Machine-learning estimates, not calculations

* ferroelectric orthorhombic HfO2, Si_O-V_O complex: ML-HSE06 (remark: shallow levels aren't counted) energy of the +6/+4 transition above the valence band top 2.31 eV
* zinc-blende GaSb, nearest-neighbour pair of Lu substituting for Ga and O substituting for Sb: ML-predicted HSE06 (remark: shallow levels aren't counted) ε(0/-1) − E_V 0.37 eV
* zinc-blende GaAs, Te on As's site next to interstitial N: ML-predicted HSE06 (remark: shallow levels aren't counted) +1/0 ionization level above the VBM 0.18 eV
* β-Ga2O3, C atom occupying an O site next to a Sc_Ga substitution: ML-estimated HSE06 (remark: shallow levels aren't counted) energy of the +3/+2 transition above the valence band top 2.23 eV
* zinc-blende InP, nearest-neighbor pair of Ga substituting for P and C substituting for P: surrogate HSE06 binding energy when E_F lies at mid-gap 0.51 eV
* CaF2 (Fm-3m), Na_i defect and a single Ti atom replacing Ca side by side: ML-predicted HSE06 binding energy (positive if they attract) (Ti_Ca(-1) + Na_i(0) → Ti_Ca–Na_i(-1)) 1.02 eV
* HfZrO4 (Pc), Ta on Zr's site next to interstitial Cu, an ordered alloy: ML-HSE06 energy gain upon Ta_Zr(+1) + Cu_i(+1) → Ta_Zr–Cu_i(+2) 0.06 eV
* beta-Si3N4, single P atom replacing Si and Cd occupying one Si site side by side: surrogate HSE06 (remark: shallow levels aren't counted) ε(-1/-3) measured down from the conduction band edge 0.82 eV
* MgO (Fm-3m), As substituting for O directly beside a single Cl interstitial: ML-predicted HSE06 stabilization energy of the pair in As_O(+1) + Cl_i(+1) → As_O–Cl_i(+2) 0.86 eV
* TiO2, -1 state of the As interstitial, rutile: ML-r2SCAN migration barrier 0.96 eV
* zinc-blende AlAs, Be on Al's site next to Re on Al's site: estimated HSE06 binding energy (positive if they attract) (Be_Al(-1) + Re_Al(0) → Be_Al–Re_Al(-1)) 0.07 eV
* 3C-SiC, Pt on the Si sublattice next to Fe at a site normally held by Si: ML-predicted HSE06 (remark: shallow levels aren't counted) ε(+1/0) referenced to the valence band edge 0.44 eV
* ZrN (Fm-3m), Pd_Zr–V_Zr complex, rock-salt: surrogate r2SCAN kinetic barrier to long-range diffusion 3.08 eV
* C (Fd-3m), complex of a missing C atom and a Mn_i interstitial: estimated HSE06 binding energy evaluated at mid-gap 7.51 eV
* zinc-blende GaP (F-43m), Br_P-C_P complex: ML-estimated HSE06 complex binding energy for total charge -1 0.22 eV
* bulk hexagonal BN, Sn_B substitutional defect immediately neighbouring Al occupying one B site: estimated HSE06 (remark: shallow levels aren't counted) ε(+1/-1) measured down from the conduction band edge 2.23 eV
* WS2 (P63/mmc), migration of interstitial Ta, bulk 2H, charge +2: surrogate r2SCAN migration barrier 1.54 eV
* hexagonal La2O3 (P-3m1), Cl occupying one O site and an extra Fe atom between lattice sites side by side: estimated HSE06 association energy for Cl_O(-1) + Fe_i(-2) → Cl_O–Fe_i(-3) 0.48 eV
* wurtzite GaN, interstitial Ni directly beside S substituting for N: estimated HSE06 binding energy (positive if they attract) (S_N(+1) + Ni_i(+2) → S_N–Ni_i(+3)) -1.23 eV
* α-Al2O3, Sn in place of one Al atom beside a C_Al substitution: ML-estimated HSE06 (remark: shallow levels aren't counted) (-4/-5) level measured from the valence band maximum 8.02 eV
* ZrSiO4 (I41/amd), Cd_Zr-Na_Zr pair: ML-HSE06 (remark: shallow levels aren't counted) thermodynamic charge transition level (-1/-2) from the valence band 1.17 eV
* Ge-I, Zn_Ge substitutional defect as a nearest neighbour of Se at a site normally held by Ge: ML-HSE06 neutral binding energy 3.11 eV
* quartz-type GeO2, S_O-Y_Ge complex: ML-estimated HSE06 binding energy (positive if they attract) (between neutral defects) 1.45 eV
* cuprite (Cu2O), single Na interstitial in the first coordination shell of Hf substituting for Cu: ML-estimated HSE06 defect-pair binding energy for Hf_Cu(+1) + Na_i(+1) → Hf_Cu–Na_i(+2) -0.46 eV